Machine-learning estimates, not calculations

ML-estimated HSE gives S on O's site next to Zn on La's site in rhombohedral LaAlO3 (R-3c) an E_b ((S(O)–Zn(La))^{3+} formed from S(O)^{4+} + Zn(La)^{-}, energy released on pairing) of 2.55 eV.
ML-estimated HSE predicts that interstitial Cu next to interstitial K in alpha-quartz SiO2 (P3221) has an E_b ((Cu(i)–K(i))^{2-} formed from Cu(i)^{-} + K(i)^{-}, energy released on pairing) of 0.01 eV.